ML-r2SCAN+rVV10 gives amorphous La0.44Si0.27Zr0.16Sr0.13O1.65 (remark: a learned potential made the glass) a mass density of 5.07 g/cm³.

ML-r2SCAN+rVV10 gives amorphous ZrSiOxNy (Zr:Si = 93:7, O:N = 50:50) (remark: a learned potential made the glass) a mass density of 5.45 g/cm³.

ML-r2SCAN+rVV10 gives amorphous Ta0.84La0.12Zn0.04O2.32 (remark: a learned potential made the glass) a mass density of 7.45 g/cm³.

ML-r2SCAN+rVV10 predicts that amorphous Hf69Sr12Mo12Zr7 oxide (remark: a learned potential made the glass) has a mass density of 7.92 g/cm³.

ML-r2SCAN+rVV10 predicts that amorphous Hf0.69W0.31O2.31 (remark: a learned potential made the glass) has a mass density of 7.90 g/cm³.

ML-r2SCAN+rVV10 gives amorphous Pb53Te47 oxide (remark: a learned potential made the glass) a mass density of 6.99 g/cm³.

ML-r²SCAN gives amorphous B21Fe57Hf22 (remark: a learned potential made the glass) a mass density of 9.81 g/cm³.

ML-r²SCAN predicts that amorphous Al4W23Zr73 (remark: a learned potential made the glass) has a mass density of 8.62 g/cm³.

ML-r2SCAN+rVV10 gives amorphous As11Se81Te8 (remark: a learned potential made the glass) a mass density of 4.41 g/cm³.

ML-r2SCAN+rVV10 predicts that amorphous Si49Al37Li14 oxide (remark: a learned potential made the glass) has a mass density of 2.47 g/cm³.

ML-r2SCAN+rVV10 predicts that amorphous La57Sc29Zr14 oxide (remark: a learned potential made the glass) has a mass density of 5.62 g/cm³.

ML-r2SCAN+rVV10 gives amorphous Hf73Nb15Lu12 oxynitride with 50% N (remark: a learned potential made the glass) a mass density of 9.33 g/cm³.

ML-r²SCAN predicts that amorphous Ni45Fe40B4Zr11 (remark: a learned potential made the glass) has a mass density of 8.02 g/cm³.

ML-r2SCAN+rVV10 gives amorphous GeSiBOxNy (Ge:Si:B = 41:36:23, O:N = 82:18) (remark: a learned potential made the glass) a mass density of 3.04 g/cm³.

ML-r2SCAN+rVV10 predicts that amorphous SiNaBCaOxNy (Si:Na:B:Ca = 68:19:7:6, O:N = 48:52) (remark: a learned potential made the glass) has a mass density of 2.67 g/cm³.

ML-r²SCAN predicts that amorphous Hf70Si20Y10 (remark: a learned potential made the glass) has a mass density of 11.43 g/cm³.

ML-r2SCAN+rVV10 predicts that amorphous Ge27S32Te41 (remark: a learned potential made the glass) has a mass density of 4.32 g/cm³.

ML-r2SCAN+rVV10 gives amorphous Zr0.43Hf0.41La0.16O1.92 (remark: a learned potential made the glass) a mass density of 7.21 g/cm³.

ML-r2SCAN+rVV10 gives amorphous Ta76Nb9Zr9Ga6 oxide (remark: a learned potential made the glass) a mass density of 6.92 g/cm³.

ML-r2SCAN+rVV10 gives amorphous Y0.47Hf0.26Lu0.16Ge0.11O1.685 (remark: a learned potential made the glass) a mass density of 6.93 g/cm³.

ML-r2SCAN+rVV10 gives amorphous Ba0.45Si0.35Mg0.2O1.35 (remark: a learned potential made the glass) a mass density of 4.29 g/cm³.

ML-r2SCAN+rVV10 predicts that amorphous Si0.83Mg0.14Zr0.03O1.86 (remark: a learned potential made the glass) has a mass density of 2.41 g/cm³.

ML-r2SCAN+rVV10 gives amorphous Ge0.29Ga0.27In0.26W0.18O1.915 (remark: a learned potential made the glass) a mass density of 5.55 g/cm³.

ML-r2SCAN+rVV10 predicts that amorphous In72Ga18Ni10 oxide (remark: a learned potential made the glass) has a mass density of 6.56 g/cm³.

ML-r2SCAN+rVV10 predicts that amorphous Sc0.63Zr0.37O1.685 (remark: a learned potential made the glass) has a mass density of 4.56 g/cm³.

ML-r2SCAN+rVV10 gives amorphous MgZrSiOxNy (Mg:Zr:Si = 61:29:10, O:N = 86:14) (remark: a learned potential made the glass) a mass density of 3.86 g/cm³.

ML-r2SCAN+rVV10 gives amorphous Ga0.81Y0.11Al0.08O1.5 (remark: a learned potential made the glass) a mass density of 5.08 g/cm³.

ML-r²SCAN gives amorphous Co45Si9W46 (remark: a learned potential made the glass) a mass density of 14.43 g/cm³.

ML-r2SCAN+rVV10 predicts that amorphous Hf14Ga15Se71 (remark: a learned potential made the glass) has a mass density of 5.60 g/cm³.

ML-r2SCAN+rVV10 predicts that amorphous Hf66Mg17Ta17 oxide (remark: a learned potential made the glass) has a mass density of 8.57 g/cm³.

ML-r2SCAN+rVV10 gives amorphous AlHfOxNy (Al:Hf = 75:25, O:N = 70:30) (remark: a learned potential made the glass) a mass density of 5.23 g/cm³.

ML-r2SCAN+rVV10 predicts that amorphous Zr74Al13Ba13 oxide (remark: a learned potential made the glass) has a mass density of 5.18 g/cm³.